ML-r2SCAN+rVV10, against HSE06's band edges predicts that a Be-for-Br substitution (Be(Br)) in GeBr₂ (P2₁/c) has a deepest defect transition level, from the nearer of the VBM and CBM of 1.47 eV.
ML-r2SCAN+rVV10, against HSE06's band edges predicts that a H interstitial defect (Hᵢ) in Cd₃GeS₄ (I-42m) has a deepest defect transition level, from the nearer of the VBM and CBM of 0.51 eV.